{"compound": "Bi2S3", "space_group": "R-3m", "system": "(0001) surface", "method": "ML-r2SCAN+rVV10", "ionization potential [eV]": 6.55}
{"compound": "BiO2", "space_group": "P1", "system": "(01-1) surface", "method": "ML-DFT (r2SCAN)", "ionization potential [eV]": 5.99}
{"compound": "tetragonal Mg2HgZn2Se5", "space_group": "I-4m2", "system": "(001) slab", "method": "ML-r2SCAN+rVV10", "ionization potential [eV]": 5.98}
{"compound": "monoclinic Ba2TeO5", "space_group": "C2/c", "system": "(100) slab", "method": "ML-DFT (r2SCAN)", "ionization potential [eV]": 4.21}